Calculated results with some random noise added

* calcium fluoride CaF2 in Fm-3m, gallium diffusing interstitially, fluorite-type, triply positive: approximate HSE06 (remark: r2SCAN's barrier changed by -0.60 eV from the smaller supercell to the larger, so it may not be converged in the cell's size) E_m (3D) 1.44 eV
* lanthanum oxide La2O3 in P-3m1, manganese diffusing interstitially, hexagonal, doubly positive, unpaired electrons: 5: approximate r2SCAN (remark: The lowest form's or the saddle's largest moves, in the smaller cell and then in HSE06, add up to over 0.8 Å, so HSE06's value is less sure) migration energy barrier E_m parallel to the (0 0 1) plane 0.84 eV
* HfZrO4 in Pc, Fe migration by the interstitial mechanism, ordered ferroelectric, charge 0, unpaired electrons: 2: approximate r2SCAN migration barrier along [1 0 0] 1.22 eV
* SiC in P6_3mc, phosphorus diffusing interstitially, 4H, singly negative: approximate r2SCAN migration energy barrier E_m parallel to the (0 0 1) plane 1.07 eV
* strontium titanium oxide SrTiO3 in I4/mcm, arsenic diffusing interstitially, tetragonal, triply positive: approximate r2SCAN (remark: At the highest saddle the closed shell isn't the lowest electronic state) E_m (3D) 2.2 eV
* gallium phosphide GaP in F-43m, beryllium diffusing interstitially, zinc-blende, doubly positive: approximate r2SCAN E_m (3D) 1.12 eV
* titanium oxide TiO2 in P4_2/mnm, nitrogen diffusing interstitially, rutile, triply positive: approximate r2SCAN E_m (3D) 0.9 eV
* TaC in Fm-3m, vanadium migration by the vacancy mechanism, rock-salt, on Ta's site, paired with a vacancy of Ta: approximate r2SCAN (remark: The lowest form has the vacancy as far from the guest as the definition allows, so they may repel, and be kept together only by the definition) E_m (3D) 5.22 eV
* BN in F-43m, P migration by the interstitial mechanism, zinc-blende, charge -1: approximate r2SCAN (remark: The r2SCAN search in the smaller supercell gave a path whose top lies 0.3 eV above this path's highest saddle in that same cell) E_m (3D) 5.41 eV
* C in Fd-3m, Se migration by the vacancy mechanism, diamond-cubic, on C's site, paired with a vacancy of C, charge 0: approximate r2SCAN (remark: r2SCAN's barrier changed by +0.40 eV from the smaller supercell to the larger, so it may not be converged in the cell's size; The program warned of excitonic_instability at the lowest form or on the highest hop, so an electronic state may not be the lowest; At the highest saddle the closed shell isn't the lowest electronic state) E_m (3D) 8.28 eV
* TiN in Fm-3m, Ag migration by the vacancy mechanism, rock-salt, on Ti's site, paired with a vacancy of Ti: approximate r2SCAN E_m (3D) 3.16 eV
* indium gallium zinc oxide InGaZnO4 in P2/m, hydrogen diffusing interstitially, ordered crystalline, singly positive: approximate HSE06 migration barrier along [0 1 0] 0.35 eV
* aluminum arsenide AlAs in F-43m, cobalt diffusing interstitially, zinc-blende, singly positive, unpaired electrons: 2: approximate r2SCAN E_m (3D) 1.07 eV
* indium phosphide InP in F-43m, nickel diffusing interstitially, zinc-blende, net charge 0: approximate r2SCAN E_m (3D) 0.37 eV
* SiO2 in P3_221, helium diffusing interstitially, α-quartz, net charge 0: approximate HSE06 migration barrier along [0 0 1] 0.35 eV
* aluminum oxide Al2O3 in C2/m, silicon diffusing interstitially, θ-phase, net charge +4: approximate r2SCAN (remark: In r2SCAN a form with the displaced host atom further from the guest, or the host further rearranged, lies up to 0.2 eV below the lowest compact form) migration barrier along [0 1 0] 1.72 eV
* yttrium fluoride YF3 in Pnma, sulfur diffusing interstitially, orthorhombic, doubly positive: approximate r2SCAN migration barrier along [0 1 0] 0.79 eV
* Ga2O3 in C2/m, F migration by the vacancy mechanism, β-phase, on O's site, paired with a vacancy of O, charge +1: approximate r2SCAN migration barrier along [0 1 0] 3.44 eV
* ordered In0.5Ga0.5As in P-4m2, vacancy-assisted diffusion of substitutional antimony on arsenic sites, ordered zinc-blende, singly positive: approximate r2SCAN E_m (3D) 2.98 eV
* cadmium telluride CdTe in F-43m, vacancy-assisted diffusion of substitutional nickel on cadmium sites, zinc-blende, doubly negative, unpaired electrons: 2: approximate r2SCAN E_m (3D) 0.77 eV